According to ML-r2SCAN+U, NaCa$_2$Mn$_2$O$_8$ [P4$_2$/mmc, tetragonal] has a heat of formation of -2.1 eV atom⁻¹. At the ML-DFT-r2SCAN level, Li$_6$YScAg$_2$O$_8$ [P1, triclinic] shows a heat of formation of -2.1 eV atom⁻¹. According to ML-DFT-r2SCAN, Zn6Ti3O5Cl4 [P-3m1] has a heat of formation of -1.8 eV atom⁻¹. At the ML-r2SCAN+rVV10 level, NaThTe$_2$Br [P2$_1$/m, monoclinic] shows a heat of formation of -1.5 eV atom⁻¹. At the ML-r2SCAN+rVV10 level, (NH$_4$)$_3$(HSO$_4$)(SO$_4$) [C2, monoclinic] shows a heat of formation of -0.9 eV atom⁻¹. At the ML-r2SCAN+rVV10 level, Rb3Sc8S12 [P2/m] shows a heat of formation of -2.1 eV atom⁻¹. At the ML-DFT-r2SCAN level, CuScO [P3, trigonal] shows a heat of formation of -2.2 eV atom⁻¹. According to ML-DFT-r2SCAN, InIrO$_3$ [P4$_1$32, cubic] has a heat of formation of -1.1 eV atom⁻¹.